# Learned estimates of DFT results for materials that may not exist (not calculations)

Formula & Functional & Remark & Work of separation W_sep [J/m²] \\
\hline
Fm-3m Al(100) on I4/mcm Mo5Si3(101) & ML-r2SCAN+rVV10 & this method failed a lab check & 3.50 \\
hexagonal BN(0001) on a LaPt2(111) substrate & ML-r2SCAN+rVV10 & this method failed a lab check & 0.69 \\
CoSn(0001) on a BiI3(01-12) substrate, lattice match 2 & ML-r2SCAN+rVV10 & this method failed a lab check & 1.29 \\
BaSiN2(010) on a hexagonal MoTe2(0001) substrate & ML-r2SCAN+rVV10 & this method failed a lab check & 0.45 \\
P6/mmm ScB2(11-20) on Cc Ga2S3(010) & ML-r2SCAN+rVV10 & this method failed a lab check & 1.91 \\
Na(110) on a Pd(111) substrate, lattice match 2 & ML-r2SCAN+rVV10 & this method failed a lab check & 1.96 \\
Ir(100) on a rhombohedral LaAlO3(10-14) substrate & ML-r2SCAN+rVV10 & this method failed a lab check & 1.83 \\
Cmcm CrB(010) on Pm-3m VTc(111) & ML-r2SCAN+rVV10 & this method failed a lab check & 5.76 \\
LiCl(100) on a Ca2Ga2O5(010) substrate & ML-r2SCAN+rVV10 & this method failed a lab check & 0.80 \\
ZnSe(110) on a Na3AgO2(110) substrate & ML-r2SCAN+rVV10 & this method failed a lab check & 0.92 \\
TaRu(101) on a Ba2ZnN2(001) substrate, lattice match 2 & ML-r2SCAN+rVV10 & this method failed a lab check & 1.62 \\
Sn(110) on a cubic LaAlO3(110) substrate & ML-r2SCAN+rVV10 & this method failed a lab check & 0.76 \\